CaGe2Br6(131) slab (C2/m, no. 12) by ML-r2SCAN+rVV10 => ionization energy 6.4 eV
tin(II) bromide(110) slab (Pca21, no. 29) by ML-r2SCAN+rVV10 => ionization energy 6.3 eV
Ag2CuNS4(100) slab (I-4, no. 82) by ML-r2SCAN => ionization energy 5.3 eV
sodium tetrafluoroborate(001) slab (Pnma, no. 62) by ML-r2SCAN => ionization energy 9.7 eV
In2GeSe4 (C2/m), (101) surface by ML-r2SCAN+rVV10 => ionization energy 5.2 eV
NiZn26O27 (F-43m), (110) surface by ML-r2SCAN => ionization energy 5.6 eV
PaVFe2PbO8(111) slab (P21, no. 4) by ML-r2SCAN => ionization energy 4.4 eV
Cs2SiTe4 (Pnma), (101) surface by ML-r2SCAN+rVV10 => ionization energy 4.1 eV